| Crystal | Space group | Method | Electronic polarizability [Å³ per formula unit] |
|---|---|---|---|
| CuLaSrTe3 | Cmcm | ML-r²SCAN and r²SCAN+rVV10 | 31.1 |
| CdI2Br3Cl | I-4 | ML-r²SCAN and r²SCAN+rVV10 | 33.1 |
| NbCu3Se3S | R3m | ML-r²SCAN | 28.2 |
| K2Ba2O6 | I213 | ML-r²SCAN and HSE06 | 8.6 |
| NbAu3Se2S2 | Cmm2 | ML-HSE06 | 32.4 |
| CoLa2SrO6 | P2/m | ML-HSE06 | 18.5 |
| Sr3Si2Ag4Sn4Te5S8 | Pc | ML-HSE06 | 83 |
| MnTl2Cl6 | Fm-3m | ML-r²SCAN+U+rVV10 and HSE06 | 30.1 |
| RbUO2(AsO3)3 | R-3c | ML-r²SCAN | 25.9 |
| Co4Ti4NdLa7O24 | Amm2 | ML-r²SCAN+U and HSE06 | 56.7 |
| Ag2MnGeS4 | I-4 | ML-r²SCAN | 26.8 |
| Ta2MgO4 | P21/c | ML-r²SCAN | 12.2 |
| Cr2TiO8 | Pmn21 | ML-r²SCAN | 20.6 |
| SrSe3 | P-421m | ML-r²SCAN and r²SCAN+rVV10 | 17.1 |
| phosphorus pentaselenide | Fdd2 | ML-r²SCAN and r²SCAN+rVV10 | 31.6 |
| MoBe2RbF8 | R-3 | ML-HSE06 | 10.4 |